Compound & Space group & Case & Functional & Remark & Result \\
\hline
RuNi & C222$_{1}$, orthorhombic & - & ML-r²SCAN & - & bare plasma frequency ω$_{pl}$ 3.9 eV \\
Sc$_{15}$Ru$_{8}$Pt$_{2}$Rh$_{4}$Au & P3m1, trigonal & - & ML-r²SCAN & - & ΔE$_{f}$ -0.8 eV per atom \\
InP/Zn$_{0.6875}$Mg$_{0.3125}$Se heterojunction, coherently strained to (001)-oriented InP & - & - & ML-HSE06 + spin-orbit coupling & this method failed a lab check & hole barrier from InP into Zn$_{0.6875}$Mg$_{0.3125}$Se 0.6 eV \\
amorphous Ta$_{2}$O$_{5}$-HfO$_{2}$-Lu$_{2}$O$_{3}$-Sc$_{2}$O$_{3}$ (molar ratio 66.7:24.6:6.1:2.6) & - & - & ML-r²SCAN with HSE06's shift & a learned potential made the glass; this method failed a lab check & predicted optical band gap (Tauc) 4.7 eV \\
Na2Ti2Si2O9 & Pbcn & - & ML-r²SCAN & - & ion-clamped dielectric constant (r²SCAN) 3.5 \\
CaSn3PdBr2O12 & P1 & - & ML-r²SCAN+rVV10 & - & rigidity modulus 38 GPa \\
amorphous Si$_{0.73}$Sr$_{0.23}$Ti$_{0.04}$O$_{1.08}$N$_{0.46}$ & - & - & ML-r²SCAN & a learned potential made the glass & predicted electronic gap counting tail states 2.5 eV \\
PbZrO$_{3}$(001) (Pbam) with a V$_{2}$O$_{5}$(001) (P2$_{1}$/m) overlayer & - & - & ML-r²SCAN+rVV10 with HSE06 band edges & - & hole barrier from V$_{2}$O$_{5}$ into PbZrO$_{3}$ -2.2 eV \\
Li$_{3}$Tb$_{2}$Mo$_{2}$O$_{10}$F$_{3}$ & Cm, monoclinic & - & ML-DD-r²SCANH with spin-orbit coupling & 4f levels left out & predicted band-gap energy 6.7 eV \\
MgGaGeF6 & P3m1 & - & ML-r²SCAN+rVV10 & - & conduction-band effective mass 1.3 m0 \\
calcium tetrafluoroborate (Ca(BF$_{4}$)$_{2}$) & C2/m, monoclinic & - & ML-HSE & - & predicted band-gap energy 10.3 eV \\
AlMnAc₃Se₇ & P6₃ & - & ML-r²SCAN & - & ΔE$_{f}$ -1.9 eV per atom \\
amorphous LuO$_{1.29}$N$_{0.14}$ on a 4H-SiC substrate & - & - & ML-r²SCAN with hybrid band edges & a learned potential made the glass; this method failed a lab check & electron tunneling barrier -0.1 eV \\
Hg$_{3}$TeSe$_{2}$ & Cc, monoclinic & - & ML-r²SCAN+rVV10 & without LO-TO splitting & top zone-centre optical mode 175 cm^-1 \\
Zr$_{2}$NiGa$_{3}$ & R$\bar{3}$m, rhombohedral & - & ML-r²SCAN & - & bare plasma frequency ω$_{pl}$ 3.3 eV \\
Zr3Pd on amorphous HfSiO4 & - & - & ML-r²SCAN & a learned potential made the glass & ideal work of separation with unrelaxed surfaces 2.6 J/m² \\
amorphous Lu$_{0.7}$Zr$_{0.3}$O$_{1.65}$ on an InGaAs$_{2}$ substrate & - & - & ML-r²SCAN with hybrid band edges & a learned potential made the glass; this method failed a lab check & electron tunneling barrier 2.7 eV \\
Sn/Zn$_{0.9375}$Mg$_{0.0625}$Se heterojunction, coherently strained to (001)-oriented GaAs & - & - & ML-HSE06 + spin-orbit coupling & this method failed a lab check & hole barrier from Sn into Zn$_{0.9375}$Mg$_{0.0625}$Se 1.6 eV \\
LaS contact to 6H-SiC(0001) & - & - & ML-r²SCAN with HSE06 band edges & this method failed a lab check & Schottky barrier to the conduction band 0.7 eV \\
Pa$_{3}$Bi$_{2}$As$_{3}$O$_{19}$ & P1, triclinic & - & ML-r²SCAN & - & valence-band hole effective mass 3 m0 \\
Pb5C2O14 & P-4n2 & (001) surface & ML-r²SCAN & - & specific surface energy 0.6 J/m² \\
ZrAsS (110) surface & Immm, orthorhombic & - & ML-r²SCAN+D4 & - & specific surface energy 0.8 J/m² \\
GaAs$_{0.375}$Sb$_{0.625}$/GaAs$_{0.875}$P$_{0.125}$ heterojunction, coherently strained to (001)-oriented GaAs & - & - & ML-HSE06 + spin-orbit coupling & this method failed a lab check & hole barrier from GaAs$_{0.375}$Sb$_{0.625}$ into GaAs$_{0.875}$P$_{0.125}$ 0.8 eV \\
B$_{2}$Ti$_{2}$Ag & I4/mmm, tetragonal & - & ML-r²SCAN & - & rigidity modulus 96 GPa \\
MnAlSbO$_{5}$ (201) surface & Pbam, orthorhombic & - & ML-r²SCAN+U & - & IP 5.5 eV \\
Na$_{4}$Sr$_{3}$Li$_{4}$HgO$_{8}$ & P$\bar{1}$, triclinic & - & ML-r²SCAN & without LO-TO splitting & top zone-centre optical mode 582 cm^-1 \\
Li$_{2}$AlSnAs$_{3}$Te & P2$_{1}$, monoclinic & - & ML-HSE & - & ΔE$_{f}$ -0.5 eV per atom \\
ScAlN$_{2}$(100) (Pmc2$_{1}$) [wurtzite (11-20)] on PbClF(001) (P4/nmm) & - & - & ML-r²SCAN+rVV10 & this method failed a lab check & ideal work of separation 1.0 J/m² \\
Zr$_{2}$Ni contact to c-BN(110) & - & - & ML-r²SCAN & - & interfacial energy γ 2.6 J/m² \\
amorphous Co$_{84}$Ta$_{9}$W$_{7}$ & - & - & ML-r²SCAN & a learned potential made the glass; the modulus is about 15% above a fully relaxed glass's & Young modulus 171 GPa \\
foordite tin niobate & - & neutral point defect $\mathrm{v_{O}}$, μ_O at the O-rich limit & ML-r²SCAN & - & E$_{form}$ 5.0 eV \\
Cu2(AsO4)I & R3 & - & ML-HSE & - & clamped-ion dielectric permittivity ε(∞) 4.3 \\